* BaHo2Tl4Te8Se2 (10-17) in R-3m, No. 166, from the bulk band edges: ML-HSE (remark: 4f levels left out) ionization potential 4.88 eV